Values estimated by a neural network for possibly hypothetical materials

Crystal  Method  Electron barrier [eV]
SiO<sub>2</sub>(100) (rutile structure) with an AgMg(110) overlayer  ML-r2SCAN+rVV10 with HSE06 band edges  1.8
Ir(001) on Ca-ended CaTiO3(010) (orthorhombic perovskite structure)  ML-r2SCAN+rVV10 with HSE06 band edges  1.2
Sc<sub>2</sub>Si<sub>2</sub>O<sub>7</sub>(110) (thortveitite type) with an AgMg(110) overlayer  ML-r2SCAN+rVV10 with HSE06 band edges  1.3
ZnAl<sub>2</sub>O<sub>4</sub>(001) (spinel type) with a Cd(0001) overlayer  ML-r2SCAN+rVV10 with HSE06 band edges  2.3
Mg<sub>2</sub>SiO<sub>4</sub>(100) (olivine type) with a Cr(110) overlayer  ML-r2SCAN+rVV10 with HSE06 band edges  2.7
TiO<sub>2</sub>(100) (rutile structure) with a Hf(0001) overlayer  ML-r2SCAN+rVV10 with HSE06 band edges  0.3
BaWO<sub>4</sub>(001) (scheelite type) with a TiAl(101) overlayer  ML-r2SCAN+rVV10 with HSE06 band edges  1.4
Sn-terminated CaSnO<sub>3</sub>(010) (orthorhombic perovskite type) with a Rh(111) overlayer  ML-r2SCAN+rVV10 with HSE06 band edges  1.7
SiO<sub>2</sub>(101) (α-cristobalite structure) with a Ti(0001) overlayer  ML-r2SCAN+rVV10 with HSE06 band edges  3.0
CuAu(101) on Sn-ended CaSnO3(010) (orthorhombic perovskite structure)  ML-r2SCAN+rVV10 with HSE06 band edges  1.6
BaWO<sub>4</sub>(101) (scheelite type) with a Rh(001) overlayer  ML-r2SCAN+rVV10 with HSE06 band edges  2.5
ZnGa<sub>2</sub>O<sub>4</sub>(001) (spinel type) with a K(110) overlayer  ML-r2SCAN+rVV10 with HSE06 band edges  0.0
Zr-terminated SrZrO<sub>3</sub>(010) (orthorhombic perovskite type) with a RuAl(110) overlayer  ML-r2SCAN+rVV10 with HSE06 band edges  2.0
V(110) on ZrSiO4(100) (zircon structure)  ML-r2SCAN+rVV10 with HSE06 band edges  1.8
B<sub>2</sub>O<sub>3</sub>(01−11) (trigonal boria type) with a Pb(111) overlayer  ML-r2SCAN+rVV10 with HSE06 band edges  2.6
LaPO<sub>4</sub>(001) (monazite type) with a Fe(110) overlayer  ML-r2SCAN+rVV10 with HSE06 band edges  3.0
Hf-terminated SrHfO<sub>3</sub>(101) (orthorhombic perovskite type) with a Pd(111) overlayer  ML-r2SCAN+rVV10 with HSE06 band edges  3.3
LiCl(001) (rock salt type) with a Zr(0001) overlayer  ML-r2SCAN+rVV10 with HSE06 band edges  2.8
Na<sub>2</sub>O(111) (antifluorite type) with a Pt<sub>3</sub>Sn(111) overlayer  ML-r2SCAN+rVV10 with HSE06 band edges  2.3
YAlO<sub>3</sub>(100) (orthorhombic perovskite type) with a Cr(110) overlayer  ML-r2SCAN+rVV10 with HSE06 band edges  2.7
SrF<sub>2</sub>(111) (fluorite type) with a TiN(001) overlayer  ML-r2SCAN+rVV10 with HSE06 band edges  1.8
YOF(0001) (rhombohedral oxyfluoride type) with a Zn(0001) overlayer  ML-r2SCAN+rVV10 with HSE06 band edges  2.9
LiTaO<sub>3</sub>(10−10) (lithium niobate type) with a K(110) overlayer  ML-r2SCAN+rVV10 with HSE06 band edges  0.3
YF<sub>3</sub>(001) (β-YF3 type) with a Pb(111) overlayer  ML-r2SCAN+rVV10 with HSE06 band edges  4.2
In<sub>2</sub>O<sub>3</sub>(11−20) (corundum structure) with a Rh(111) overlayer  ML-r2SCAN+rVV10 with HSE06 band edges  -0.2
LiTaO<sub>3</sub>(11−20) (lithium niobate type) with a Fe(110) overlayer  ML-r2SCAN+rVV10 with HSE06 band edges  1.3
KBr(110) (rock salt type) with a Bi(0001) overlayer  ML-r2SCAN+rVV10 with HSE06 band edges  2.7
YF<sub>3</sub>(111) (β-YF3 type) with a Sn(100) overlayer  ML-r2SCAN+rVV10 with HSE06 band edges  4.2
SiC(10−10) (4H structure) with a CuAu(101) overlayer  ML-r2SCAN+rVV10 with HSE06 band edges  1.8
La<sub>2</sub>SiO<sub>5</sub>(100) (X1 oxyorthosilicate type) with a NiAl(110) overlayer  ML-r2SCAN+rVV10 with HSE06 band edges  2.4
PbO(001) (litharge type) with a Ni(111) overlayer  ML-r2SCAN+rVV10 with HSE06 band edges  0.7
ZrO<sub>2</sub>(−111) (baddeleyite structure) with a Fe(110) overlayer  ML-r2SCAN+rVV10 with HSE06 band edges  1.5